Surrogate-model predictions for known or invented materials.

With ML-HSE, we obtain for a native N interstitial (N_i) in Sr3Ca9N8 (space group R-3) (remark: further charges may be stable) a (+1/0) level relative to the valence band maximum of 1.14 eV.

Calculations on a F substitutional on Te (FTe) in lead monotelluride (space group Fm-3m) with ML-DD-RSH-CAM (remark: further charges may be stable) yield a (+1/0) level relative to the valence band maximum of 0.94 eV.